Machine-learning estimates, not calculations

ML-estimated r2SCAN run on YF3 in Pnma, Ta interstitial [+2], orthorhombic finished: diffusion barrier = 1.67 eV
ML-predicted r2SCAN run on ZrO2 in P42/nmc, Mn on interstitial sites, q = +2, tetragonal finished: energy barrier for diffusion (excluding formation) = 2.15 eV
ML-predicted r2SCAN run on Ru, vacancy-mediated As_Ru (V_Ru partner), hcp finished: migration barrier = 1.94 eV
ML-predicted r2SCAN run on SnO in P4/nmm, Ge atom at an interstitial site in the +2 charge state, tetragonal finished: migration energy = 1 eV
ML-HSE run on zinc-blende GaSb, interstitial vanadium diffusion, doubly positive finished: migration barrier = 1.28 eV
ML-predicted r2SCAN run on SnO2 in P42/mnm, +2 state of interstitially diffusing Zr, rutile finished: migration enthalpy = 1.45 eV
ML-estimated r2SCAN run on 4H-SiC, In substituting C and migrating via a C vacancy in the +3 charge state finished: migration barrier = 5.79 eV
ML-r2SCAN run on wurtzite BeO, diffusing Ta interstitials with charge 0 finished: migration barrier = 1.73 eV
estimated r2SCAN run on Sc2O3 in Ia-3, mobile interstitial Ge, q = 0, bixbyite finished: hopping barrier for long-range diffusion = 1.07 eV
ML-r2SCAN run on ZrSiO4 in I41/amd, Pd interstitial in the +2 charge state, zircon-type finished: rate-limiting migration barrier = 0.81 eV
ML-HSE06 run on InGaAs2, Pt_i in charge state 0, ordered zinc-blende finished: energy barrier for diffusion (excluding formation) = 0.55 eV
estimated r2SCAN run on SiO2 in P3221, migration of interstitial copper, α-quartz, charge -1 finished: long-range migration barrier = 0.23 eV
estimated HSE06 run on MgO in Fm-3m, Ti interstitial in the +3 charge state, rock-salt finished: migration enthalpy = 1.59 eV
estimated r2SCAN run on SrTiO3, interstitial Ta with charge +2, tetragonal finished: migration enthalpy = 2.19 eV
ML-estimated HSE06 run on GeO2, mobile interstitial Cr carrying total charge 0, α-quartz finished: migration barrier = 0.98 eV
ML-HSE06 run on C, C-site Te with an adjacent C vacancy in the -2 charge state, diamond-cubic finished: hopping barrier for long-range diffusion = 10.14 eV